Surrogate-model predictions for possibly hypothetical materials (not simulated directly).

Calculations on C$_{16}$H$_{12}$BClN$_{2}$ (space group No. 4) with ML-r2SCAN+rVV10 yield an energy separation between the two highest valence bands of 0.002 eV.

Calculations on Ba7Ca(O2)8 (space group I4/mmm) with ML-DFT-r2SCAN yield an energy separation between the two highest valence bands of 0.001 eV.

Calculations on In$_{2}$Te$_{5}$ (space group No. 87) with ML-r2SCAN+rVV10 yield an energy separation between the two highest valence bands of 0.131 eV.

Calculations on Co$_{2}$NbSb$_{2}$Y (space group No. 31) with ML-DFT-r2SCAN yield an energy separation between the two highest valence bands of 0.009 eV.

Calculations on Li2MgAl4Te8 (space group C2) with ML-r2SCAN+rVV10 yield an energy separation between the two highest valence bands of 0.014 eV.

With ML-r2SCAN+rVV10, we obtain for Rb2AuAs (space group Cmcm) an energy separation between the two highest valence bands of 0.598 eV.

Calculations on C$_{12}$H$_{22}$MgO$_{14}$ (space group No. 5) with ML-r2SCAN+rVV10 yield an energy separation between the two highest valence bands of 0.063 eV.

With ML-r2SCAN+rVV10, we obtain for Pb3MnTe4 (space group P-6) an energy separation between the two highest valence bands of 0.016 eV.

With ML-DFT-r2SCAN, we obtain for Li2YAlS4 (space group P2/m) an energy separation between the two highest valence bands of 0.039 eV.

Calculations on C$_{9}$H$_{7}$BrN$_{2}$Si$_{4}$ (space group No. 4) with ML-r2SCAN+rVV10 yield an energy separation between the two highest valence bands of 0.003 eV.

Calculations on Ag$_{2}$B$_{14}$Cl$_{2}$H$_{10}$N$_{4}$ (space group No. 14) with ML-r2SCAN+rVV10 yield an energy separation between the two highest valence bands of 0.001 eV.

Calculations on Sr2PdPtW2O12 (space group P1) with ML-DFT-r2SCAN yield an energy separation between the two highest valence bands of 0.287 eV.

With ML-r2SCAN+rVV10, we obtain for C26H22Br2Dy2O2 (space group P-1) an energy separation between the two highest valence bands of 0.135 eV.

With ML-r2SCAN+rVV10, we obtain for GeS$_{4}$Sb$_{2}$ (space group No. 140) an energy separation between the two highest valence bands of 0.111 eV.

With ML-r2SCAN+rVV10, we obtain for AsCa$_{3}$Ge$_{7}$P$_{7}$Zn (space group No. 9) an energy separation between the two highest valence bands of 0.108 eV.

With ML-DFT-r2SCAN, we obtain for F$_{3}$KOTe (space group No. 86) an energy separation between the two highest valence bands of 0.002 eV.

Calculations on RbAu(SeO4)2 (space group P-1) with ML-DFT-r2SCAN yield an energy separation between the two highest valence bands of 0.199 eV.

Calculations on MgO$_{6}$PbRh$_{2}$ (space group No. 31) with ML-DFT-r2SCAN yield an energy separation between the two highest valence bands of 0.016 eV.

With ML-r2SCAN+rVV10, we obtain for AgBaAsTe₃ (space group P2₁/m) an energy separation between the two highest valence bands of 0.199 eV.

Calculations on BrI (space group No. 14) with ML-r2SCAN+rVV10 yield an energy separation between the two highest valence bands of 0.002 eV.

Calculations on Al$_{2}$Se$_{6}$Sn$_{3}$ (space group No. 166) with ML-r2SCAN+rVV10 yield an energy separation between the two highest valence bands of 0.592 eV.

Calculations on F$_{5}$NaPt (space group No. 15) with ML-DFT-r2SCAN yield an energy separation between the two highest valence bands of 0.113 eV.

With ML-DFT-r2SCAN, we obtain for C$_{4}$K$_{6}$Mg$_{2}$O$_{16}$S (space group No. 203) an energy separation between the two highest valence bands of 0.000 eV.

With ML-r2SCAN+rVV10, we obtain for SeSn (space group No. 1) an energy separation between the two highest valence bands of 0.495 eV.